Estimates, from a fitted model

Columns: ML-estimated polycrystalline Poisson's ratio; ML-estimated bulk modulus [GPa]
Ho2SrFe2O7, 0.30 164
FeAg0.3Na0.7O2, 0.32 102
Ni3BN3, 0.32 204
EuCoNi, 0.32 78
Ca3As2, 0.26 44.5
Y2SrAl2O7, 0.24 176
Co3SiAu2, 0.34 189
HoMo2, 0.35 150
HfZr4SnN4, 0.26 187
RhCr2, 0.30 209
ZrTiAgO, 0.30 148
Ni4Sb5.8Sn6.2, 0.28 87
O4SbTm, 0.30 166
Pb4Yb2O11, 0.33 138
Ni4Sb10.6Sn1.4, 0.29 86
Dy0.0943Fe0.8487O, 0.34 156
Tl3Zr, 0.33 69
CsBe2Cl5, 0.26 13.4
Na5P3Se10, 0.29 17.8
Ba0.42Ni4Sb6.2Sn5.8 (Im-3), 0.27 86
Ba3Rh(CO)3, 0.34 57
Li2Al4SiO9, 0.25 121
Ba0.42Ni4Sb7.2Sn4.8, 0.27 82
Cs0.02Rb0.98Br, 0.29 14.0
NaLu, 0.28 22.2
Ta0.9Ti0.1C0.994, 0.22 338
BaGeS3, 0.29 30.0
As0.6S0.4, 0.27 11.3
La3GdSnPt3O11, 0.33 162
Ca3In4As6, 0.26 55
Nb3P (P42/n), 0.31 205
Mn0.3Co0.7, 0.30 155